Estimated by a model fitted to DFT

Crystal	Method	Remark	Work of separation per unit area [J m⁻²]
cubic NaCl(100) on a perovskite NdRhO3(001) substrate	estimated r2SCAN+rVV10	-	0.57
Pm-3m TiRe(110) on Pm-3m AuZn(110)	estimated r2SCAN+rVV10	-	4.3
orthorhombic Fe3Al2Si4(010) on a rhombohedral CdCN2(01-12) substrate	estimated r2SCAN+rVV10	this method failed a lab check: work of separation	1.41
trigonal SrMg2N2(0001) on a monoclinic BaBiO3(001) substrate	estimated r2SCAN+rVV10	-	1.3